Estimates for ideal, clean interfaces

Compound	Method	Remark	Work of separation [J/m²]
monoclinic ScTaO₄(010) grown on tetragonal CsAuCl₃(112)	ML-estimated r²SCAN+rVV10	-	0.36
L12 Ni₃Si(100) grown on hexagonal Zn(0001)	ML-estimated r²SCAN+rVV10	-	3.73
Pm-3m Ti3AlN(100) on F-43m GaAs(100)	ML-estimated r²SCAN+rVV10	this method failed a lab check: work of separation	2.85
orthorhombic Ru₄Si₃(001) grown on aragonite-type LaBO₃(100)	ML-estimated r²SCAN+rVV10	this method failed a lab check: work of separation	1.31
Cmcm TiSi2(001) on I4/mcm KInTe2(110)	ML-estimated r²SCAN+rVV10	this method failed a lab check: work of separation	0.89
Pm-3m SmRh(111) on P-3m1 Ag2BaS2(10-11)	ML-estimated r²SCAN+rVV10	this method failed a lab check: work of separation	1.72
Cmcm YGe3(001) on P63/mmc NiSb(10-10)	ML-estimated r²SCAN+rVV10	-	1.23
orthorhombic InS(100) grown on tetragonal BiOBr(001)	ML-estimated r²SCAN+rVV10	-	0.19
monoclinic NdS₂(010) grown on tetragonal BiOF(001)	ML-estimated r²SCAN+rVV10	-	0.66
rhombohedral CrI₃(0001) grown on cubic Si(111)	ML-estimated r²SCAN+rVV10	-	0.7
orthorhombic PbCl₂(100) grown on cubic MgSe₂(100)	ML-estimated r²SCAN+rVV10	-	0.46
Ca(111) on TaN-ended TaN(10−11) (tungsten carbide structure)	ML-estimated r²SCAN+rVV10	this method has passed no lab check, and failed one on pairs that react	2.67
orthorhombic YSi(010) grown on cubic CoSi₂(110)	ML-estimated r²SCAN+rVV10	-	2.5
orthorhombic Ag₃Sn(100) grown on 4H SiC(10-10)	ML-estimated r²SCAN+rVV10	this method failed a lab check: work of separation	2.24
trigonal TiTe₂(0001) grown on trigonal Ti₃O(0001)	ML-estimated r²SCAN+rVV10	-	2.17
rock-salt ErAs(100) grown on fcc Al(111)	ML-estimated r²SCAN+rVV10	-	1.14